Estimated by a model fitted to DFT

[ML-estimated r2SCAN+rVV10] Fm-3m Cu(110)/Cmcm InI(010) (remark: this method failed a lab check: work of separation): work of separation per unit area = 1.12 J/m2
[ML-estimated r2SCAN+rVV10] Pnma SrNbO3(010)/Fm-3m Rh2P(110): work of separation per unit area = 2.23 J/m2